Estimated by a model fitted to DFT

With ML-estimated HSE06, we obtain for I at a site normally held by C directly beside the Cl_C substitutional defect in 4H-SiC [P63mc] (remark: shallow levels aren't counted) a (+1/0) level measured from the valence band maximum of 2.39 eV.
With estimated HSE06, we obtain for migration of interstitial Mo in ZrO2 [P42/nmc] (tetragonal, charge +3) a migration barrier of 2.04 eV.
With ML-predicted HSE06, we obtain for the nearest-neighbour configuration of N at an interstitial site and Y at a site normally held by Ga in wurtzite GaN a E_B (neutral) of 0.32 eV.
With surrogate HSE06, we obtain for a nearest-neighbor pair of a Ti atom occupying a Hf site and a Li atom occupying a Hf site in HfO2 [Pca21] (remark: shallow levels aren't counted) a (0/-1) level measured from the valence band maximum of 1.12 eV.